Calculated results with some random noise added

We ran approximate HSE06 on Mg on Hf's site next to Ta on Hf's site in polar orthorhombic HfO2 and found that its location of ε(-1/-2) above the valence band edge is 5.04 eV.